Properties predicted by machine learning for possibly hypothetical materials:

[an ML model of a learned potential] glassy Si0.8La0.2O1.53N0.25: mass density = 3.25 g cm⁻³
[an ML model of a learned potential] glassy Se40As26Ge19Ga15: mass density = 4.67 g cm⁻³
[an ML model of a learned potential] glassy Si46Sb25Se17Te12: mass density = 4.36 g cm⁻³
[an ML model of a learned potential] glassy Al2O3-SiO2-Sc2O3-SrO (molar ratio 56.2:29.8:9.1:5): mass density = 2.94 g cm⁻³
[an ML model of a learned potential] amorphous Al60La31Sc9 oxide: mass density = 4.28 g cm⁻³
[an ML model of a learned potential] amorphous Si23Ga14Se63: mass density = 3.57 g cm⁻³
[an ML model of a learned potential] glassy Se55Ge32Si13: mass density = 4.12 g cm⁻³
[an ML model of a learned potential] glassy Ge63S37: mass density = 3.94 g cm⁻³
[an ML model of a learned potential] glassy Sb52Te48: mass density = 6.09 g cm⁻³
[an ML model of a learned potential] glassy SiO2-MgO-Al2O3 (molar ratio 44.6:41.1:14.3): mass density = 2.63 g cm⁻³
[an ML model of a learned potential] glassy Te54Si27Ge10Se9: mass density = 4.25 g cm⁻³
[an ML model of a learned potential] glassy Te37As24S20Ge10Se9: mass density = 4.51 g cm⁻³
[an ML model of a learned potential] glassy Al2O3-SiO2-TiO2 (molar ratio 44.9:36.2:18.8): mass density = 2.82 g cm⁻³
[an ML model of a learned potential] glassy Se49Ge35Si16: mass density = 4.07 g cm⁻³
[an ML model of a learned potential] amorphous Ge22Si19Sb11Se48: mass density = 4.06 g cm⁻³
[an ML model of a learned potential] glassy S71Ge21As8: mass density = 2.42 g cm⁻³
[an ML model of a learned potential] glassy Si0.72Al0.23Sc0.05O1.26N0.4: mass density = 2.63 g cm⁻³
[an ML model of a learned potential] amorphous Si74La19Mg7 oxynitride with 21% N: mass density = 3.40 g cm⁻³
[an ML model of a learned potential] amorphous Si86Al14 oxynitride with 37% N: mass density = 2.64 g cm⁻³
[an ML model of a learned potential] glassy Ta0.61Si0.27Sr0.12O1.09N0.73: mass density = 6.09 g cm⁻³
[an ML model of a learned potential] glassy Se75Sb17Si8: mass density = 4.43 g cm⁻³
[an ML model of a learned potential] glassy Se70Ga17Ge13: mass density = 4.27 g cm⁻³
[an ML model of a learned potential] amorphous As27S26Te47: mass density = 4.71 g cm⁻³
[an ML model of a learned potential] amorphous Ge24Si7Se32Te37: mass density = 4.55 g cm⁻³